{"formula": "BiRu on SiO2", "xc": "ML-DFT-r2SCAN", "remark": "a learned potential made the glass; this method failed a lab check", "effective work function (EWF) [eV]": 3.93}
{"formula": "LuCs3As2", "sg": "Ibam, No. 72", "xc": "ML-r²SCAN+rVV10, quasi-harmonic to first order", "direction-averaged linear expansion coefficient αL(300 K) computed with the r2SCAN functional [ppm/°C]": 21.4}
{"formula": "Cu3Ti on Al2O3", "xc": "ML-DFT-r2SCAN", "remark": "a learned potential made the glass; this method failed a lab check", "effective work function (EWF) [eV]": 4.00}
{"formula": "C8H6N4O2", "sg": "Pm, No. 6", "xc": "ML-r²SCAN+rVV10", "remark": "without LO-TO splitting", "ω_max(Γ) [cm^-1]": 3297}
{"formula": "Pt2Ga3/β-Ga2O3 (100) stack", "xc": "ML-r²SCAN with HSE06 band edges", "remark": "this method failed a lab check", "electron barrier height [eV]": 0.51}
{"formula": "InP/Al0.875Ga0.125As0.3125Sb0.6875 on In0.625Al0.375As(001)", "xc": "ML-HSE06 with spin–orbit coupling", "remark": "this method failed a lab check", "conduction band step from InP to Al0.875Ga0.125As0.3125Sb0.6875 [eV]": 0.72}
{"formula": "AlGdNa2O4", "sg": "P2/m, No. 10", "xc": "ML-DFT-r2SCAN", "rigidity modulus [GPa]": 64}
{"formula": "tetragonal TmOI (001) covered by cubic CuCl (110)", "xc": "ML-r²SCAN+rVV10", "remark": "this method failed a lab check", "work of separation per unit area [J/m2]": 0.17}
{"formula": "BiCoSc", "sg": "I4/m, No. 87", "xc": "ML-DFT-r2SCAN", "bulk modulus B0 [GPa]": 77}
{"formula": "β-AlIn0.5Ga0.5O3/β-Al1.5In0.25Ga0.25O3 on β-Al0.5Ga1.5O3(001)", "xc": "an ML model of a dielectric-dependent hybrid with spin–orbit coupling", "remark": "this method failed a lab check", "valence band step from β-Al1.5In0.25Ga0.25O3 to β-AlIn0.5Ga0.5O3 [eV]": 0.38}
{"formula": "Ca2CrMoO6", "sg": "I4/m", "case": "neutral O vacancy, O-rich", "xc": "ML-DFT-r2SCAN", "formation enthalpy [eV]": 5.25}
{"formula": "β-Al0.5In0.5GaO3/β-Al0.75Ga1.25O3 on β-In0.25Ga1.75O3(010)", "xc": "an ML model of a dielectric-dependent hybrid with spin–orbit coupling", "remark": "this method failed a lab check", "conduction band step from β-Al0.5In0.5GaO3 to β-Al0.75Ga1.25O3 [eV]": 0.76}
{"formula": "MgZr2Cr2Ir4", "sg": "Imm2", "case": "(312) surface", "xc": "ML-BEEF-vdW, on RPBE's structures", "E_ads(O) from BEEF-vdW [eV]": -1.89}
{"formula": "O-doped Ag at 550 K", "xc": "ML-DFT-r2SCAN", "ΔG_seg (bulk → GB) [eV]": -0.37}
{"formula": "Ga2MgGe", "sg": "P4/mmm, No. 123", "xc": "ML-DFT-r2SCAN", "formation energy from the elements [eV per atom]": 0.04}
{"formula": "SnRhS", "sg": "P2_1/c, No. 14", "case": "Te(S), in the growth that favours it most", "xc": "ML-r²SCAN with HSE06 band edges", "remark": "further charges may be stable", "defect formation energy at mid-gap [eV]": 0.38}